Task: estimate the ML-r2SCAN, quasi-harmonic to first order result for CaIrSn (P-62m).
Answer: mean linear thermal expansion coefficient at 300 K from r2SCAN 11.9 10⁻⁶/K

Task: estimate the ML-r2SCAN, quasi-harmonic to first order result for Sc2GeN (Pmmn).
Answer: mean linear thermal expansion coefficient at 300 K from r2SCAN 9.6 10⁻⁶/K

Task: estimate the ML-r2SCAN, quasi-harmonic to first order result for BiSb13Ir15 (P4/mbm).
Answer: mean linear thermal expansion coefficient at 300 K from r2SCAN 8.7 10⁻⁶/K

Q: What does ML-r2SCAN, quasi-harmonic to first order give for TbTiTaN4 (Pbca)?
A: The mean linear thermal expansion coefficient at 300 K from r2SCAN is 8.7 10⁻⁶/K.

Q: What does ML-r2SCAN, quasi-harmonic to first order give for Bi12ZrO20 (I23)?
A: The mean linear thermal expansion coefficient at 300 K from r2SCAN is 16.5 10⁻⁶/K.

Task: estimate the ML-r2SCAN, quasi-harmonic to first order result for LuNbN2 (Pbcn).
Answer: mean linear thermal expansion coefficient at 300 K from r2SCAN 5.7 10⁻⁶/K

Task: estimate the ML-DFT (r2SCAN) result for beryllium sulphide (F-43m).
Answer: mean linear CTE at 300 K 6.6 10⁻⁶/K

Q: What does ML-DFT (r2SCAN) give for Y12Hf15Ta3W3N37 (Pmma)?
A: The mean linear CTE at 300 K is 6.5 10⁻⁶/K.

Task: estimate the ML-DFT (r2SCAN) result for LuMg2N2 (P-3m1).
Answer: mean linear CTE at 300 K 10.5 10⁻⁶/K

Task: estimate the ML-DFT (r2SCAN) result for B2N2Se (P1).
Answer: mean linear CTE at 300 K 5.3 10⁻⁶/K

Q: What does ML-DFT (r2SCAN) give for V3MoMn4 (Pmmm)?
A: The mean linear CTE at 300 K is 11.4 10⁻⁶/K.

Task: estimate the ML-r2SCAN, quasi-harmonic to first order result for LiC (Pnma).
Answer: mean linear thermal expansion coefficient at 300 K from r2SCAN 29.4 10⁻⁶/K